1. amorphous gallium-arsenic-selenium (19 at.% Ga, 38 at.% As and 43 at.% Se): ML-r²SCAN+rVV10 (remark: a learned potential made the glass) Young's modulus 26.8 GPa
2. amorphous Si15.1Ga10.9Sn9.1O64.9: ML-r²SCAN+rVV10 (remark: a learned potential made the glass) Young's modulus 82 GPa
3. amorphous Lu28La7.2Al4.8O60: ML-r²SCAN+rVV10 (remark: a learned potential made the glass) Young's modulus 110 GPa
4. amorphous Ge18Si17Se65: ML-r²SCAN+rVV10 (remark: a learned potential made the glass) Young's modulus 14.7 GPa